Task: estimate the ML-r²SCAN+rVV10 result for Ti<sub>0.65</sub>Y<sub>0.19</sub>Mg<sub>0.16</sub>O<sub>x</sub> glass (remark: a learned potential made the glass).
Answer: formation energy per atom (E<sub>form</sub>) -3.41 eV per atom

Task: estimate the ML-DFT (r2SCAN) result for CuIn<sub>3</sub>Sc<sub>5</sub> (space group P6<sub>3</sub>/mcm, no. 193).
Answer: predicted E<sub>g</sub> 0.00 eV

Q: What does an ML model of the study of adsorption in HSE06+D4 (starting from r²SCAN's structures) give for the (010) facet of Au<sub>2</sub>Pt<sub>9</sub> (space group Cmcm, no. 63)?
A: The S* adsorption energy ΔE<sub>ads</sub> (hybrid DFT, HSE06+D4) is -0.90 eV.

Task: estimate the ML-r²SCAN0 result for AlCuO<sub>2</sub> (space group P4<sub>1</sub>2<sub>1</sub>2, no. 92).
Answer: ε<sub>s</sub> 6.01

Q: What does ML-DFT (r2SCAN) give for Mg<sub>2</sub>NSc<sub>2</sub> (space group R-3m, no. 166)?
A: The formation energy is -0.87 eV per atom.

Task: estimate the ML-r²SCAN+rVV10 with HSE06 band edges result for a CuPN<sub>2</sub>(101) (I-42d)/SiC(100) (F-43m) stack, coincidence cell 2.
Answer: valence band offset (CuPN<sub>2</sub> relative to SiC) 0.02 eV

Q: What does ML-HSE06 with spin–orbit coupling give for Al0.1875Ga0.8125N/In0.25Al0.75N on In0.125Al0.875N(0001) (remark: this method failed a lab check)?
A: The conduction band offset (In<sub>0.25</sub>Al<sub>0.75</sub>N relative to Al<sub>0.1875</sub>Ga<sub>0.8125</sub>N) is -0.17 eV.

Task: estimate the ML-r²SCAN+D3 result for Se<sub>0.53</sub>Te<sub>0.2</sub>Ge<sub>0.14</sub>Ga<sub>0.13</sub> glass (remark: a learned potential made the glass).
Answer: formation energy per atom (ΔE<sub>f</sub>) -0.22 eV per atom

Q: What does ML-r²SCAN+rVV10 give for Fm-3m SrF2(110) on P-3m1 Nd2O2Se(0001) (remark: this method failed a lab check)?
A: The ideal work of separation (W<sub>sep</sub>) is 0.82 J m-2.

Q: What does ML-r²SCAN+rVV10 give for a neutral cadmium monovacancy in Be<sub>2</sub>CdMgTe<sub>5</sub>Tl<sub>2</sub> (space group Cmc2<sub>1</sub>, no. 36) (Cd-rich conditions)?
A: The energy of formation is 1.79 eV.

Task: estimate the ML-r²SCAN+D4 result for a (011)-oriented K2AuAsS4 surface (space group #11).
Answer: ionization energy 4.74 eV

Task: estimate the ML-r²SCAN with HSE06 band edges result for FePt/AlGaN<sub>2</sub>(000-1) (remark: this method failed a lab check).
Answer: electron Schottky barrier 2.21 eV

Task: estimate the ML-DFT (r2SCAN) result for InAsS4 (space group I-4).
Answer: hole effective mass 1.23 m_e

Q: What does ML-hybrid DFT (HSE06) give for a zirconium-on-lead antisite in Pb<sub>2</sub>S<sub>8</sub>Zr<sub>3</sub> (space group C2/m, no. 12) (remark: further charges may be stable)?
A: The (0/−1) thermodynamic transition level above the valence band edge is 1.81 eV.

Task: estimate the ML-r²SCAN+rVV10 with HSE06 band edges result for a CuCl(110) (F-43m)/BaMg<sub>2</sub>Bi<sub>2</sub>(10-11) (P-3m1) stack.
Answer: valence band offset (CuCl relative to BaMg<sub>2</sub>Bi<sub>2</sub>) -1.71 eV

Q: What does ML-DFT (r2SCAN) give for GeLi<sub>4</sub>Na<sub>4</sub>O<sub>8</sub>Pb (space group P42<sub>1</sub>2, no. 90)?
A: The hole effective mass is 7.7 m_e.

Q: What does ML-r²SCAN+rVV10 give for a Ni<sub>3</sub>P(110) (I-4)/Ag<sub>2</sub>F(01-11) (P-3m1) stack (remark: this method failed a lab check)?
A: The ideal work of separation (W<sub>sep</sub>) is 1.72 J m-2.

Q: What does ML-DFT (r2SCAN) give for the (001) surface of Ge2Sb2O7 (space group Fdd2)?
A: The surface energy γ is 0.28 J m-2.

Q: What does ML-hybrid DFT (HSE06) give for Ag vacancy in AgTlS2 (space group Pna21) (remark: further charges may be stable)?
A: The (0/−1) thermodynamic transition level above the valence band edge is 0.09 eV.

Q: What does ML-hybrid DFT (HSE06) give for NaO<sub>3</sub>PbRb (space group C2/c, no. 15)?
A: The predicted E<sub>g</sub> is 2.56 eV.

Q: What does ML-r²SCAN+rVV10 give for the Al(001)/Ta-ended 211 MAX-type Ta<sub>2</sub>AlC(0001) interface (remark: this method failed a lab check)?
A: The separation work is 4.26 J m-2.

Task: estimate the ML-DFT (r2SCAN) result for NbCo3Ta2 (space group P4/mmm).
Answer: bulk modulus K 210 GPa

Q: What does ML-hybrid DFT (HSE06) give for F on S's site in CsYMgS3 (space group Cmcm) (remark: further charges may be stable)?
A: The (+1/0) thermodynamic transition level above the valence band edge is 3.52 eV.

Task: estimate the ML-r²SCAN+rVV10 result for a dilute Si solute in Bi (space group R-3m).
Answer: enthalpy of solution from the pure element 1.23 eV

Q: What does ML-HSE06 with spin–orbit coupling give for the interface of Ga<sub>0.25</sub>Al<sub>0.75</sub>As with Ga<sub>0.9375</sub>In<sub>0.0625</sub>As, pseudomorphic on In<sub>0.125</sub>Al<sub>0.875</sub>As(110) (remark: this method failed a lab check)?
A: The conduction band offset (In<sub>0.0625</sub>Ga<sub>0.9375</sub>As relative to Al<sub>0.75</sub>Ga<sub>0.25</sub>As) is -0.49 eV.

Task: estimate the ML model of a learned potential result for silicon scandium oxynitride glass (Si<sub>0.77</sub>Sc<sub>0.23</sub>O<sub>1.641</sub>N<sub>0.162</sub>).
Answer: mass per unit volume 2.56 g/cc

Q: What does ML-r²SCAN with HSE06 band edges give for Sn on Bi's site in Bi10Mo3O24 (space group C2) (in the growth that favours it most) (remark: further charges may be stable)?
A: The formation energy with the Fermi level at midgap is 1.24 eV.

Q: What does ML-hybrid DFT (HSE06) give for the (11-20) facet of AlN<sub>2</sub>Nb (space group P6<sub>3</sub>/mmc, no. 194) (from the bulk band edges)?
A: The ionization energy is 3.99 eV.

Q: What does ML-r²SCAN with HSE06 band edges give for a substitutional nitrogen impurity at the oxygen site in Ba<sub>5</sub>O<sub>9</sub>Pt<sub>2</sub> (space group P321, no. 150) (remark: further charges may be stable)?
A: The (0/−1) thermodynamic transition level above the valence band edge is 1.73 eV.

Task: estimate the ML-r²SCAN with hybrid band edges result for the a-B<sub>0.5</sub>Ti<sub>0.5</sub>O<sub>1.07</sub>N<sub>0.46</sub>/4H-SiC heterojunction (remark: a learned potential made the glass; this method failed a lab check).
Answer: CBO (barrier for electrons) -0.03 eV

Task: estimate the ML-r²SCAN+rVV10 with HSE06 band edges result for C(0001) (P6<sub>3</sub>/mmc) on top of SrWO<sub>4</sub>(001) (I4<sub>1</sub>/a), coincidence cell 4 (remark: this method failed a lab check).
Answer: electron Schottky barrier 2.05 eV

Task: estimate the ML model of the study of adsorption in HSE06 (starting from r²SCAN's structures) result for the (113) surface of TaCo9Ge2 (space group P4/mmm).
Answer: ΔE<sub>ads</sub>(OH) at the HSE06 level -1.02 eV